ML-r²SCAN predicts that Rb2TaSbO6 (Fm-3m) has a me* of 0.43 m₀. ML-r2SCAN+rVV10 predicts that KCa2Cd2Sb3 (Pnma) has a me* of 0.29 m₀. ML-r²SCAN predicts that Ba2Cu2TeO6Br2 (P-1) has a me* of 9.9 m₀. ML-r²SCAN gives CaHgO2 (R-3m) a me* of 0.68 m₀. ML-r²SCAN predicts that Sb6CdO4(PO4)4 (P-1) has a me* of 1.84 m₀. ML-HSE06 with spin-orbit coupling where it matters, over all directions gives LaWSbO6 (P21/c) (carriers: electrons) a me* of 2.8 m₀. ML-r2SCAN+rVV10 gives Li2B2O4(OH)4·6H2O (P-1) a me* of 0.76 m₀. ML-r²SCAN predicts that As2Ti2O7 (C2/m) has a me* of 3.3 m₀. ML-r2SCAN+U gives Sr12Ti13V2Mo3O44 (P-1) a me* of 1.36 m₀. ML-r2SCAN+U predicts that InH2V3O10 (P21/c) has a me* of 6.9 m₀. ML-HSE06 with spin-orbit coupling where it matters, over all directions gives Cd2Al2S5 (P-3m1) a me* of 0.30 m₀. ML-r2SCAN+U gives Mg6TiVO8 (P4/mmm) a me* of 0.42 m₀. ML-r2SCAN+rVV10 predicts that NaW2SbO8 (I212121) has a me* of 2.8 m₀. ML-r2SCAN+rVV10 predicts that C12H8N4I9 (P-1) has a me* of 4.0 m₀. ML-r²SCAN predicts that LaScWO6 (P-31c) has a me* of 2.64 m₀. ML-r2SCAN+rVV10 predicts that Na3TaSe4 (Fm-3m) has a me* of 1.53 m₀. ML-r²SCAN predicts that Ag2PtCr2S6 (C2/m) has a me* of 1.38 m₀. ML-r2SCAN+rVV10 predicts that Fr2Ba2SbAs (P-1) has a me* of 0.276 m₀. ML-r2SCAN+rVV10 predicts that LiKRuCl6 (P312) has a me* of 15.6 m₀. ML-r²SCAN gives Y3TaNbCuO10 (P21212) a me* of 3.2 m₀. ML-r2SCAN+rVV10 predicts that Sb4Te3S11N3 (P-1) has a me* of 1.59 m₀. ML-HSE06 with spin-orbit coupling where it matters, over all directions gives LuBi3O6 (Pc) a me* of 0.74 m₀. ML-r2SCAN+rVV10 predicts that Al2GeSiTe6 (R3) has a me* of 0.49 m₀. ML-r2SCAN+rVV10 gives NaPb2InCl6 (R3) a me* of 1.35 m₀.